Sc4MnAl2InN4 in P-6m2 by ML-DFT (r2SCAN) => elastic modulus c33 260 GPa
monoclinic BaLa2HfP4 in P2/m by ML-DFT (r2SCAN) => elastic modulus c33 131 GPa
monoclinic La2Pb9O13 in C2/m by ML-DFT (r2SCAN) => elastic modulus c33 63 GPa
rhombohedral Sc3In3TiS8 in R-3m by ML-r2SCAN+rVV10 => elastic modulus c33 66 GPa